Properties predicted by machine learning for possibly hypothetical materials

| Compound | Space group | Theory | Electronic permittivity by r2SCAN |
|---|---|---|---|
| KSiBO4 | P63/mmc | ML-r²SCAN | 2.4 |